Estimates, from a fitted model

# ML-estimated bandgap [electron-volts]; ML-estimated polycrystalline shear modulus [gigapascals]
BiOBr₀.₇I₀.₃ | 2.0 22
Ba₀.₁Cu₀.₉H₅C₂O | 3.5 9
SrGa2La1.92Dy0.08O7 | 4.5 72
yttrium oxybromide (Pmmn) | 5.9 24
SmScCl₀.₀₃O₂.₉₇ | 5.6 90
rubidium gallium sulfide (Rb₂GaS₂) (P2₁/c) | 3.4 10
YB(SbO₄)₂ | 3.6 58
K₂AgO₂I | 2.4 10
Ti₀.₉Re₀.₁Te₃O₈ | 3.0 39
GeSePd | 0.63 46
lanthanum gadolinium thallium telluride (La₀.₂Gd₀.₈Tl₉Te₆) | 0.53 15
nickel bismuth sulfide (NiBiS₃) | 0.58 28
TlSbCuSe3 | 0.9 13
zirconium hafnium tungsten oxide (Zr₀.₈₅Hf₀.₁₅W₂O₈) | 4.1 31
Hg₀.₄Cd₀.₆TeI | 1.9 10
NiO₀.₈₅F₀.₁₅ | 3.8 76
indium scandium sulfide (In₀.₄Sc₀.₆S) | 1.4 30
samarium cerium oxide (Sm₀.₉₄Ce₁.₀₆O₃) (P3̄m1) | 2.6 58
cadmium zinc sulfide (Cd₀.₂₁Zn₀.₇₉S) (P4̄3m) | 3.2 29
Eu₃Bi₃.₆Sb₀.₄S₉ | 1.1 24
Sc₂Se₂O₇ | 5.0 30
Ca₂CoO₂.₉₈S₀.₀₂ | 2.3 62
Li₄Ca₃Ge₈Ru₂O₂₅ | 2.6 41
K3LaCl6 | 6.4 8